Estimates for ideal, clean interfaces

Compound & Method & Remark & Work of separation W_sep [J/m²] \\
\hline
cubic YP(100) deposited on tetragonal Ba2SnO4(001) & estimated r2SCAN+rVV10 & this method failed a lab check: work of separation & 1.3 \\
tetragonal ZrSiSe(001) deposited on cubic Mg3NF3(100) & estimated r2SCAN+rVV10 & this method failed a lab check: work of separation & 0.4 \\
ε-Cu15Si4(110) deposited on hexagonal Zr(10-10) & estimated r2SCAN+rVV10 & - & 3.7 \\
P63mc PbI2(0001) [4H polytype] on Fm-3m Li2S(111) & estimated r2SCAN+rVV10 & - & 0.2 \\